Task: estimate the ML-r2SCAN, quasi-harmonic to first order result for KNa4Cd4V4O16F (I-4, tetragonal).
Answer: r2SCAN-calculated average linear thermal expansivity at T = 300 K 13.7 ×10⁻⁶ K⁻¹

Task: estimate the ML-r2SCAN+rVV10 result for PdSe (P-3m1).
Answer: orientation-averaged linear expansion coefficient α(300 K) 9.8 ×10⁻⁶ K⁻¹

Q: What does ML-r2SCAN, quasi-harmonic to first order give for Ti3AsS3 (P6_3/m, hexagonal)?
A: The r2SCAN-calculated average linear thermal expansivity at T = 300 K is 10.7 ×10⁻⁶ K⁻¹.

Q: What does ML-DFT (r2SCAN) give for BaTi4O9 (P-6c2)?
A: The orientation-averaged linear expansion coefficient α(300 K) is 7.4 ×10⁻⁶ K⁻¹.

Task: estimate the ML-r2SCAN+rVV10 result for AuPS (C2, monoclinic).
Answer: orientation-averaged linear expansion coefficient α(300 K) 8.7 ×10⁻⁶ K⁻¹

Task: estimate the ML-r2SCAN, quasi-harmonic to first order result for sigma-phase Nb2Rh.
Answer: r2SCAN-calculated average linear thermal expansivity at T = 300 K 6.7 ×10⁻⁶ K⁻¹

Q: What does ML-r2SCAN, quasi-harmonic to first order give for Be19B2C9 (P6_3mc, hexagonal)?
A: The r2SCAN-calculated average linear thermal expansivity at T = 300 K is 7.0 ×10⁻⁶ K⁻¹.

Q: What does ML-r2SCAN, quasi-harmonic to first order give for Zr3Si2W3O16 (C2/m, monoclinic)?
A: The r2SCAN-calculated average linear thermal expansivity at T = 300 K is 3.5 ×10⁻⁶ K⁻¹.

Q: What does ML-DFT (r2SCAN) give for Ti5VN4 (Pmmm, orthorhombic)?
A: The orientation-averaged linear expansion coefficient α(300 K) is 6.3 ×10⁻⁶ K⁻¹.

Task: estimate the ML-r2SCAN, quasi-harmonic to first order result for TaCo3 (P6_3/mmc, hexagonal).
Answer: r2SCAN-calculated average linear thermal expansivity at T = 300 K 9.6 ×10⁻⁶ K⁻¹

Q: What does ML-DFT (r2SCAN) give for V5Se4 (C2/m, monoclinic)?
A: The orientation-averaged linear expansion coefficient α(300 K) is 12.8 ×10⁻⁶ K⁻¹.

Task: estimate the ML-r2SCAN, quasi-harmonic to first order result for Be5Fe7Co2 (R-3, rhombohedral).
Answer: r2SCAN-calculated average linear thermal expansivity at T = 300 K 10.0 ×10⁻⁶ K⁻¹

Task: estimate the ML-r2SCAN, quasi-harmonic to first order result for Na2PtH2F8 (C2/m, monoclinic).
Answer: r2SCAN-calculated average linear thermal expansivity at T = 300 K 29.2 ×10⁻⁶ K⁻¹

Q: What does ML-r2SCAN+U give for magnesium orthovanadate (Cmce, orthorhombic)?
A: The orientation-averaged linear expansion coefficient α(300 K) is 8.4 ×10⁻⁶ K⁻¹.

Q: What does ML-DFT (r2SCAN) give for CoNi2Ga2Ge (Cmmm, orthorhombic)?
A: The orientation-averaged linear expansion coefficient α(300 K) is 12.6 ×10⁻⁶ K⁻¹.

Q: What does ML-DFT (r2SCAN) give for magnesium indium selenide (Fd-3m, cubic)?
A: The orientation-averaged linear expansion coefficient α(300 K) is 9.2 ×10⁻⁶ K⁻¹.

Task: estimate the ML-DFT (r2SCAN) result for SnP2O6 (C2/c).
Answer: orientation-averaged linear expansion coefficient α(300 K) 11.6 ×10⁻⁶ K⁻¹

Task: estimate the ML-r2SCAN+rVV10, quasi-harmonic to first order result for B2Ge (P6_3/mmc, hexagonal).
Answer: r2SCAN-calculated average linear thermal expansivity at T = 300 K 5.6 ×10⁻⁶ K⁻¹

Task: estimate the ML-r2SCAN, quasi-harmonic to first order result for Li4ZnP2 (I212121).
Answer: r2SCAN-calculated average linear thermal expansivity at T = 300 K 24.7 ×10⁻⁶ K⁻¹

Q: What does ML-DFT (r2SCAN) give for Ni3AlSi4 (P2_1/m, monoclinic)?
A: The orientation-averaged linear expansion coefficient α(300 K) is 9.4 ×10⁻⁶ K⁻¹.

Q: What does ML-DFT (r2SCAN) give for Ti6SiMo3Os2C3 (P4mm, tetragonal)?
A: The orientation-averaged linear expansion coefficient α(300 K) is 5.9 ×10⁻⁶ K⁻¹.

Q: What does ML-r2SCAN, quasi-harmonic to first order give for Li3Ag3Sn (P6_3/m, hexagonal)?
A: The r2SCAN-calculated average linear thermal expansivity at T = 300 K is 26.4 ×10⁻⁶ K⁻¹.

Q: What does ML-r2SCAN, quasi-harmonic to first order give for Ca9FeO10 (P-3, trigonal)?
A: The r2SCAN-calculated average linear thermal expansivity at T = 300 K is 12.6 ×10⁻⁶ K⁻¹.

Task: estimate the ML-r2SCAN, quasi-harmonic to first order result for Sn2Te3 (P4/m, tetragonal).
Answer: r2SCAN-calculated average linear thermal expansivity at T = 300 K 17.7 ×10⁻⁶ K⁻¹